## V5O12 [P1], neutral O vacancy, O-rich
ML-r²SCAN+U results
defect formation energy: 1.45 eV

## monolayer PtS₂/V (110)
ML-r²SCAN+rVV10 with HSE06 band edges results
remark: this method failed a lab check
n-type barrier height: 1.86 eV

## Ag₃S₄ [R3̄m, no. 166], (0001) surface
ML-RPBE results
energy of nitrogen adsorption with the revised Perdew–Burke–Ernzerhof (RPBE) functional: 1.64 eV

## Fm-3m Co(111) on C2/c ZnSiO3(110)
ML-r²SCAN+rVV10 with HSE06 band edges results
remark: this method failed a lab check
n-type barrier height: 2.15 eV

## Co₂Ti₂C₃ [C2/m, no. 12]
ML-DFT-r2SCAN results
predicted band gap Eg: 0.00 eV

## W (110)/tetragonal zirconia-type ZrO₂ (001) interface
ML-r²SCAN+rVV10 results
remark: this method failed a lab check
work of separation (WoS): 2.17 J m-2

## Ge₁₄As₁₇Se₆₉ glass (at.%)
an ML model of a learned potential results
dens.: 4.05 g cm⁻³

## monolayer WSi₂N₄/Td-WTe₂
ML-r²SCAN+rVV10 results
unrelaxed separation energy per unit area: 0.27 J m-2